Machine-learning estimates, not calculations

| compound | space group | case | method | remark | (3-/4-) CTL above the VBM [eV] |
|---|---|---|---|---|---|
| monoclinic HfO2 | P21/c | Fe on Hf's site next to Fe on Hf's site | ML-HSE06 | shallow levels aren't counted | 3.88 |